Estimated by a model fitted to DFT

Calculations on Pb(001) bonded to Ta-terminated TaN(10−12) (tungsten carbide type) with surrogate r2SCAN+rVV10 (remark: this method has passed no lab check, and failed one on pairs that react) yield a work of separation of 2.32 J/m².